Task: estimate the ML-HSE06 + SOC result for the AlAs0.8125P0.1875/GaP interface, (110) orientation, at the in-plane lattice constant of GaAs (remark: this method failed a lab check).
Answer: valence band offset ΔE_v (positive if lower in the second layer) -0.31 eV

Task: estimate the ML-r²SCAN+rVV10 result for glassy Si0.64Mg0.32B0.04O1.66 (remark: a learned potential made the glass).
Answer: formation energy -2.95 eV per atom